Approximate values from a learned model for real and hypothetical materials:

Crystal; Symmetry; Theory; Mean sound speed [km/s]
orthorhombic SrAu2InGe; Imm2, #44; ML-r2SCAN meta-GGA; 1.79
tetragonal CrNi4; I4/m, #87; ML-r2SCAN meta-GGA; 3.77
orthorhombic BaZn2PdO6; Fdd2, #43; ML-r2SCAN meta-GGA; 2.63
SrCu6P2; P4/mmm; ML-r2SCAN meta-GGA; 2.59